Estimates, from a fitted model

For each compound: ML-estimated hardness [GPa]; ML-estimated mean atomic volume [Å³]; ML-estimated linear thermal expansion coefficient [10⁻⁶/K]
Sr₄TiO₆: 7.2 14.9 11.8
YbMn6: 4.6 15.0 19.4
P-1 Sm₂FeTe₂S₂O₁₄: 3.8 13.8 12.2
C2/m Y₂Mo₂C₃: 10 14.7 7.5
Mn₀.₉₈Fe₀.₀₂TiO₃: 6.3 10.8 8.7
B1.1Rh0.85Pd0.15: 15 9.9 8.8
MnW₃GeC₆Mo₃: 15 11.1 5.9
TbMn2Ge2: 4.5 17.5 15.0